Calculated results with some random noise added

1. alpha-aluminium oxide, $\mathrm{F_{O}}$–$\mathrm{V_{Al}}$ pair: approximate HSE (remark: v_Al can rearrange into a lower defect) E$_{bind}$ (energy cost of separating the pair) for $\mathrm{F_{O}}^{•}$ + $\mathrm{V_{Al}}$′′′ → ($\mathrm{F_{O}}$–$\mathrm{V_{Al}}$)′′ 2.14 eV
2. monoclinic hafnium dioxide, $\mathrm{N_{O}}$–$\mathrm{S_{O}}$ pair: approximate HSE (remark: N_O–S_O(+7) has rearranged away from the named sites; N_O–S_O(+7) may not be converged; the host may rearrange around N_O(+3); a level of N_O–S_O may be missing) E$_{bind}$ (energy cost of separating the pair) for $\mathrm{N_{O}}^{•••}$ + $\mathrm{S_{O}}^{••••}$ → ($\mathrm{N_{O}}$–$\mathrm{S_{O}}$)$^{•••••••}$ 1.46 eV